Predictions of a model fitted to DFT for possibly hypothetical materials (not simulated directly):

| Formula | Symmetry | Functional | Remark | Result |
|---|---|---|---|---|
| trigonal LaRuSbO6 | P-31c | ML-DFT (r2SCAN) | without LO-TO splitting | highest phonon wavenumber at q = 0 (without LO–TO splitting) 690 cm⁻¹ |
| Cs3TaSnO5 | P2/c | ML-r2SCAN+rVV10 | - | ΔHf -2.3 eV/atom |